Estimates for ideal, clean interfaces

## orthorhombic Cu3Sn(100) on top of orthorhombic PdF4(100)
ML-r2SCAN+rVV10 results
remark: this method failed a lab check: work of separation
ideal work of separation: 3.49 J m⁻²

## cubic Ir(110) on top of hexagonal TaB2(0001)
ML-r2SCAN+rVV10 results
ideal work of separation: 6.56 J m⁻²

## cubic Sc3InN(110) on top of AuCu3-type TmIn3(100)
ML-r2SCAN+rVV10 results
ideal work of separation: 2.14 J m⁻²

## cubic YZn(110) on top of cubic LiCl(100)
ML-r2SCAN+rVV10 results
remark: this method failed a lab check: work of separation
ideal work of separation: 0.42 J m⁻²

## hexagonal Dy(0001) on top of fcc Al(111)
ML-r2SCAN+rVV10 results
ideal work of separation: 2.48 J m⁻²

## trigonal TiSe2(0001) on top of antiperovskite Ti3InN(111)
ML-r2SCAN+rVV10 results
ideal work of separation: 1.88 J m⁻²

## D03 LaMg3(110) on top of cubic TbHg(110)
ML-r2SCAN+rVV10 results
ideal work of separation: 2.03 J m⁻²

## orthorhombic BaAg2(011) on top of cubic Na2S(110)
ML-r2SCAN+rVV10 results
remark: this method failed a lab check: work of separation
ideal work of separation: 0.62 J m⁻²

## tetragonal Ni2B(101) on top of α-Pt2Si(101)
ML-r2SCAN+rVV10 results
ideal work of separation: 3.18 J m⁻²

## tetragonal TaO2(101) on top of hexagonal MoN(10-11)
ML-r2SCAN+rVV10 results
ideal work of separation: 2.94 J m⁻²

## cubic TiC(100) on top of B2 VTc(100)
ML-r2SCAN+rVV10 results
ideal work of separation: 5.69 J m⁻²

## cubic TaN(100) on top of cubic ScN(100)
ML-r2SCAN+rVV10 results
remark: this method failed a lab check: work of separation
ideal work of separation: 4.06 J m⁻²